About these data: all values are estimated by a machine-learned model of the named method and are neither calculated nor measured. Some random noise has been added.

For the Sb-on-Se substitution immediately neighbouring a single S adatom in ML molybdenum diselenide, the binding energy (cost of moving the two defects far apart, all species neutral) expected from ML-HSE06 is 0.67 eV.
In this work, the binding energy (positive if they attract) (between neutral defects) for a palladium–platinum defect pair (PdSi–PtZr) in zircon-type ZrSiO4 at the ML-HSE06 level is about 1.0 eV.
In this work, the binding energy (positive if they attract) (between neutral defects) for an interstitial hydrogen atom next to an interstitial nitrogen atom in zinc blende AlAs at the ML-HSE06 level is about 3.50 eV.
We report the ML-HSE06 pairing energy (positive means attraction) for neutral defects for the O–C complex (O$_{N}$–C$_{N}$) in boron nitride (No. 216) as about 3.98 eV.
Q: What is the ML-HSE06 E_bind (neutral defects, positive if bound) for a vacancy–platinum defect pair (VN–PtB) in c-boron nitride? A: about 6.7 eV.
According to ML-HSE06, the binding energy (positive if they attract) (between neutral defects) for the complex formed by Sb at the N position and interstitial Au (Sb_N–Au_i) in alpha-GaN equals 0.8 eV.
Going by ML-HSE06, the binding energy (energy released on pairing) for neutral pair from neutral constituents for the complex formed by Na in an interstitial position and Mn in an interstitial position in monoclinic hafnium dioxide should be about 1.1 eV.
The table lists the ML-HSE06 pairing energy (positive means attraction) for neutral pair from neutral constituents for the B(i)–O(N) center in hexagonal BN as 2.8 eV.
ML-HSE06 predicts the binding energy (positive if they attract) (between neutral defects) for a defect pair of the zirconium vacancy and a selenium dopant on an oxygen site (V<sub>Zr</sub>–Se<sub>O</sub>) in HZO (Pc, an ordered alloy) to be 5.8 eV.
For the complex formed by a W vacancy and Li incorporated on the W sublattice (V_W–Li_W) in 2H-tungsten(IV) selenide, the binding energy (positive means attraction) for neutral pair from neutral constituents expected from ML-HSE06 is about -0.06 eV.
[ML-HSE06] The binding energy (positive if they attract) (between neutral defects) for a complex of hafnium in an interstitial position and aluminum in an interstitial position in zinc-blende boron nitride is 0.56 eV.
